formula, space group, case, theory, remark, change in net magnetic moment [Bohr magnetons]
Ra4Zr3TiO12, I4mm, "V_Ra^{0} center, Ra-rich", ML-r2SCAN meta-GGA, -, 0.46
Y2CdGe3, P6/mmm, "V_Ge^{0} center, Ge-rich", ML-r2SCAN meta-GGA, -, 0.00
Ca2CoGe4Ru, Pnma, "V_Ru^{0} center, Ru-rich", ML-r2SCAN meta-GGA, -, 0.01
MnAs2O4, I41/a, "neutral As vacancy, As-rich", ML-r2SCAN+U, -, 1.07
BiScTe3, P2/m, "V_Te^{0} center, Te-rich", ML-r2SCAN+rVV10, -, 0.00
TiTa3Hg, P4/nmm, "V_Ta^{0} center, Ta-rich", ML-r2SCAN meta-GGA, -, 0.01
Cd2RuO4, P21/c, "V_Ru^{0} center, Ru-rich", ML-r2SCAN meta-GGA, -, 1.83
Ca2SnSiP4, I-4, "V_P^{0} center, P-rich", ML-r2SCAN meta-GGA, -, 1.01
perovskite PrScO3, -, "V_Pr^{0} center, Pr-rich", ML-r2SCAN meta-GGA, 4f moments left out, 1.15
InY3S6, P21/m, "V_S^{0} center, S-rich", ML-r2SCAN meta-GGA, -, 0.00
Zn3Al, Pm-3m, "V_Zn^{0} center, Zn-rich", ML-r2SCAN meta-GGA, -, 0.00
LuCuO3, Pnma, "V_Cu^{0} center, Cu-rich", ML-r2SCAN meta-GGA, -, 1.01
ordered Sn0.5Si0.5O2, Cmmm, "V_O^{0} center, O-rich", ML-r2SCAN meta-GGA, -, 0.00
HfSe2, P63/mmc, "neutral Hf vacancy, Hf-rich", ML-r2SCAN+rVV10, -, 0.00
In2TeO6, P321, "V_In^{0} center, In-rich", ML-r2SCAN meta-GGA, -, 1.04
WO3, P-1, "V_O^{0} center, O-rich", ML-r2SCAN meta-GGA, -, 0.00
Mn3Al, P4/mmm, "V_Mn^{0} center, Mn-rich", ML-r2SCAN meta-GGA, -, 3.20
Nb3Pd2, I4/mmm, "V_Nb^{0} center, Nb-rich", ML-r2SCAN meta-GGA, -, 0.00
Cu7ZnAl4, P-1, "neutral Al vacancy, Al-rich", ML-r2SCAN meta-GGA, -, 0.00
Sr2CuSn2O7, P-421m, "V_Sn^{0} center, Sn-rich", ML-r2SCAN meta-GGA, -, 0.05
Sc4C2BiP, P-6m2, "V_C^{0} center, C-rich", ML-r2SCAN meta-GGA, -, 0.00
Sr2NiTeO6, P21/c, "V_Sr^{0} center, Sr-rich", ML-r2SCAN+U, -, 0.55
Mg3RuO6, R3, "V_Ru^{0} center, Ru-rich", ML-r2SCAN meta-GGA, -, -2.39
Y3CuPbTe7, P63, "V_Te^{0} center, Te-rich", ML-r2SCAN meta-GGA, -, 0.00
TiNi5P, P4/mmm, "V_Ni^{0} center, Ni-rich", ML-r2SCAN meta-GGA, -, 0.00
Mn3Si, P4/nmm, "neutral Mn vacancy, Mn-rich", ML-r2SCAN meta-GGA, -, 3.04
Hf4Y2C5, C2/m, "V_Y^{0} center, Y-rich", ML-r2SCAN meta-GGA, -, -0.01
Ba7Ga3Pt3RhAu, Immm, "neutral Ba vacancy, Ba-rich", ML-r2SCAN+rVV10, -, -0.01
PdSrO2, Pmc21, "V_Pd^{0} center, Pd-rich", ML-r2SCAN meta-GGA, -, 0.59
EuBaSi, Pnma, "neutral Si vacancy, Si-rich", ML-r2SCAN meta-GGA, -, 1.79
Mg3Ge, P63/mmc, "V_Ge^{0} center, Ge-rich", ML-r2SCAN meta-GGA, -, 0.00
MgIr4Cu, F-43m, "V_Ir^{0} center, Ir-rich", ML-r2SCAN meta-GGA, -, 0.00